{"compound": "amorphous Si0.87Ca0.13O0.37N", "method": "ML-DFT-r2SCAN", "remark": "a learned potential made the glass", "static dielectric constant": 8.7}
{"compound": "Ba2ScAsO6", "space_group": "Fm-3m", "method": "ML-DFT-r2SCAN", "remark": "without LO-TO splitting", "highest zone-center phonon [cm-1]": 707}